Estimates from a network trained on simulations for possibly hypothetical materials (not calculations).

Crystal  Functional  Remark  EF − Ev at the interface [eV]
ZrO2(001) (P42/nmc) contacted by VN(100) (Fm-3m)  ML-r2SCAN+rVV10 with HSE06 band edges  this method failed a lab check  4.50
HfSe2(0001) (P-3m1) contacted by Pd3Sn(110) (Pm-3m)  ML-r2SCAN+rVV10 with HSE06 band edges  this method failed a lab check  0.77